Surrogate-model predictions

ML-predicted r²SCAN+rVV10 predicts that β-Co(111) covered by cubic PrB6(111) has an interfacial work of separation of 2.97 J m⁻².
ML-predicted r²SCAN+rVV10 gives P4/mmm TaRu(101) on Pa-3 MgSe2(100) (remark: this method failed a lab check: work of separation) an interfacial work of separation of 2.53 J m⁻².
ML-predicted r²SCAN+rVV10 predicts that P63mc AlN(11-20) on P21/c TaON(100) has an interfacial work of separation of 3.4 J m⁻².
ML-predicted r²SCAN+rVV10 gives Sb(0001) on MoB2(01−12) (rhombohedral MoB2 structure) (remark: this method has passed no lab check, and failed one on pairs that react) an interfacial work of separation of 1.38 J m⁻².
ML-predicted r²SCAN+rVV10 predicts that Pb(111) bonded to monazite-structured LaPO4(001) (remark: this method failed a lab check: a work of adhesion's change between two substrates) has an interfacial work of separation of 0.4 J m⁻².
ML-predicted r²SCAN+rVV10 gives cubic Nb3Ge(111) covered by tetragonal TiGa3(001) an interfacial work of separation of 3.24 J m⁻².
ML-predicted r²SCAN+rVV10 gives trigonal SrGeTeO6(11-22) covered by orthorhombic RuGa2(010) an interfacial work of separation of 1.49 J m⁻².
ML-predicted r²SCAN+rVV10 predicts that Os(0001) bonded to ZrO2(001) (baddeleyite type) (remark: this method failed a lab check: a work of adhesion's change between two substrates) has an interfacial work of separation of 1.66 J m⁻².
ML-predicted r²SCAN+rVV10 predicts that P42/mnm NiF2(100) on R3c BiAlO3(11-20) has an interfacial work of separation of 1.85 J m⁻².
ML-predicted r²SCAN+rVV10 predicts that tetragonal InPS4(100) covered by tetragonal Sr2Nb5O9(001) (remark: this method failed a lab check: work of separation) has an interfacial work of separation of 1.15 J m⁻².
ML-predicted r²SCAN+rVV10 gives tetragonal Pt3Ge(101) covered by cubic BaNbO3(100) an interfacial work of separation of 2.59 J m⁻².
ML-predicted r²SCAN+rVV10 gives orthorhombic FeAl3Si2(001) covered by cubic NbO(110) an interfacial work of separation of 2.4 J m⁻².
ML-predicted r²SCAN+rVV10 predicts that cubic Nb3Al2C(110) covered by cubic Ca(100) has an interfacial work of separation of 2.08 J m⁻².
ML-predicted r²SCAN+rVV10 gives B2 PrCd(111) covered by B2 ThTe(100) an interfacial work of separation of 2.21 J m⁻².
ML-predicted r²SCAN+rVV10 predicts that tetragonal Ba4Sb2O(101) covered by L12 ScRh3(111) (remark: this method failed a lab check: work of separation) has an interfacial work of separation of 1.6 J m⁻².
ML-predicted r²SCAN+rVV10 predicts that Au(111) bonded to N-terminated ε-Fe2N-structured Ta2N(11−21) (remark: this method has passed no lab check, and failed one on pairs that react) has an interfacial work of separation of 1.52 J m⁻².